ML-DFT-r2SCAN gives MgSc2Ge6 (Cmce, orthorhombic) an electronic density of states at the Fermi level N(E_F) of 0.273 per eV per atom.
ML-DFT-r2SCAN predicts that Ta2DyPrO7F2 (R3m, rhombohedral) has a normal-incidence reflectivity from ε_∞ of 0.117.
ML-DFT-r2SCAN gives Mn6SrAs4 (P-6m2, hexagonal) a magnetic moment of 0.001 μB/atom.
ML-DFT-r2SCAN gives TiPd4Zn2 (C2/m) an ε″ (interband, 1 eV) of 35.6.